Output of a DFT surrogate for materials that may not exist (not calculations)

formula, space group, system, method, remark, result
"melt-quenched amorphous Ge-La-Mg-O-N (cation ratio Ge:La:Mg = 53:30:17, N/(N+O) = 0.39)", -, -, ML-DFT (r2SCAN), a learned potential made the glass, formation energy -2.03 eV per atom
ordered Cs0.5Rb0.5LiReF6, I-4, -, ML-r2SCAN+rVV10, -, hole effective mass 45 mₑ
omega-Ti, -, Zr in dilute solid solution, ML-DFT (r2SCAN), -, enthalpy of solution from the pure element 0.29 eV
Zr, Im-3m, dilute Cu solute, ML-DFT (r2SCAN), -, enthalpy of solution from the pure element 0.41 eV
melt-quenched amorphous SiYAlOx (Si:Y:Al = 45:36:19), -, -, an ML model of a learned potential, -, mass density 3.50 g/cc
RhSCl, R3m, -, ML-vdW-DF-cx, -, formation energy per atom -0.66 eV per atom
AlAsO4, Cmmm, "(131)-oriented surface, from the bulk band edges", ML-r2SCAN+U, -, valence band maximum below the vacuum level 8.04 eV
C10H17ON, P1, -, ML-DFT (r2SCAN), -, electronic contribution to the dielectric constant 2.43